Predictions of a model fitted to DFT for possibly hypothetical materials (not simulated directly)

Calculations on the neutral point defect V_Mo in W3MoS8 (space group P-6m2, hexagonal) (Mo-rich) with ML-r2SCAN+rVV10 yield a unrelaxed formation energy of 7 eV.
With ML-r2SCAN, we obtain for MgSrPdO3 (space group C2/m, monoclinic) a refractive index of 2.3.